Machine-learning estimates, not calculations

surrogate DFT (r2SCAN) run on zinc-blende ZnSe in F-43m, #216, Re interstitial migration, +2 charge state finished: migration barrier = 0.74 eV